BiMnGeO5 (space group Pbam), Mn migration by the interstitial mechanism, charge: 2, path: the easiest by ML-r²SCAN+U on a learned potential's paths => E_m 1.12 eV
tetragonal CsRbNpO4 (space group I4mm, No. 107), Cs diffusing interstitially, ion charge: 2, path: the easiest by ML-r²SCAN on a learned potential's paths => E_m 0.29 eV